1. interface of InₓAl₁₋ₓSb (x = 0.375) with InAs₀.₂₅P₀.₃₇₅Sb₀.₃₇₅ on a (110) AlP₀.₃₇₅Sb₀.₆₂₅ substrate: ML-HSE06+SOC (remark: this method failed a lab check) electron barrier from In₀.₃₇₅Al₀.₆₂₅Sb into InAs₀.₂₅P₀.₃₇₅Sb₀.₃₇₅ -0.50 eV
2. Al0.25Ga0.75Sb/In0.375Al0.625As on In0.25Al0.75Sb(001): ML-HSE06+SOC (remark: this method failed a lab check) electron barrier from Al₀.₂₅Ga₀.₇₅Sb into In₀.₃₇₅Al₀.₆₂₅As -0.32 eV